Estimates, from a fitted model

# ML-estimated energy gap [eV]; ML-estimated enthalpy of formation from the elements [eV per atom]
Ba2TmAlTe5 = 1.4 -1.5
Zn0.5Mg0.5Cu2SiS4 = 3.0 -0.80
Tb(GaS2)3 = 2.7 -1.3
Ge4Se5S = 2.0 -0.35
Sn0.95Si0.05Se2 = 1.2 -0.42
Ce3SeO7 = 3.0 -3.0
CuTe0.2S0.8 = 1.0 -0.22
NiHo0.8Nd1.2O4 = 3.2 -3.0
Cs3Sb1.08Bi0.92Cl9 = 2.8 -1.6
CdI1.52Br0.48 = 3.5 -0.79
Ag3SbSe3 = 1.6 -0.18
Cs2SnI0.16Cl5.84 = 4.2 -1.8
CdSiSb2 = 1.0 -0.03
TlBi2S4Cl = 1.3 -0.48
K14In4O13 = 3.0 -1.6
Ag6PO5Br = 2.1 -0.9
MgCl1.3F0.7 = 8.2 -2.8
CsPbI1.56Br1.44 = 2.1 -1.2
BaSm2Ge3O10 = 4.7 -2.8
Ba3BiCrS6 = 1.1 -1.6
LiHCN2 = 5.3 -0.42
Cd2AlAgS4 = 2.6 -0.8
Tb3Zn2Cu9P2S15 = 2.1 -0.9
Cd3SeO5 = 3.6 -1.3